Estimates, from a fitted model

For each compound: ML-estimated volume modulus [GPa]; ML-estimated room-temperature thermal conductivity [W/(m K)]
TiY₃Sb₅: 73, 11
Nd3Hf2Cr6Se4: 87, 2.7
CaNbCrC: 118, 11
Sn₄Er₂CN₆: 80, 3.1
Ti₂Pr₂O₇: 169, 1.8
Y₀.₉₅GdHo₀.₀₅V₂O₈: 126, 6.8
Li₄Ge₂₄: 63, 15
Co(SbSe2)2 (space group Pnma): 33.2, 1.1
Ni₂KAs₂: 39.7, 12
CoB₂: 255, 40
Ca₃P₂O₇: 81, 2.7
BiSeCl: 30.0, 1.0
Zr₀.₂₅Co₀.₇₅C₀.₉₆: 249, 13
Cu₃CeB: 107, 21
Al₁.₉Y₀.₁Te₃: 27.0, 1.3
NbSiSe: 61, 14
TaMn: 204, 48
Bi₀.₃As₁.₇S₃: 21.2, 1.0
NiP₂O₆: 81, 5.8
Ce0.9Nd0.1O2N0.0042: 198, 7.5
ZnBr₂O₆: 20.8, 1.7
CeCoP: 104, 3.6
Rh₄CaSb₁₂: 95, 2.4
Cs₀.₀₂₄Rb₀.₀₅₆Ni₁.₀₁Se₂: 56, 3.1